Surrogate-model predictions

surrogate r2SCAN+rVV10 gives Pd₃P₂S₈(0001) covered by NbP(101) (remark: this method failed a lab check: work of separation) a work of separation of 1.7 J m-2.